ML estimates for possibly hypothetical materials (not calculations)

When OsTc<sub>7</sub>N<sub>4</sub>(10-10) surface (space group P-3m1) is calculated with ML-DFT (PBEsol), the vacuum work function is 5.01 eV.

We ran ML-r2SCAN meta-GGA on the (10-14) surface of Fe4Ir (space group R-3m) and found that its vacuum work function is 4.17 eV.

We ran ML-r2SCAN meta-GGA on Nb<sub>5</sub>W<sub>3</sub>(11-23) surface (space group R-3m) and found that its vacuum work function is 3.93 eV.

When the (0001) surface of Ti3Ru3AsP2 (space group P-62c) is calculated with ML-r²SCAN+rVV10, the vacuum work function is 4.57 eV.